## orthorhombic Co15 La18 Mg2 Zn1 (space group Pmm2)
ML-r²SCAN results
Debye temperature θ_D: 178 K

## Zr3NiYAuFe3 (space group P-6)
ML-r²SCAN results
Debye temperature θ_D: 291 K

## SrFe3V2(PO4)6 (space group P1)
ML-r2SCAN+U results
Debye temperature θ_D: 524 K

## orthorhombic Ir2 Si2 Y3 (space group Cmcm)
ML-r²SCAN results
Debye temperature θ_D: 334 K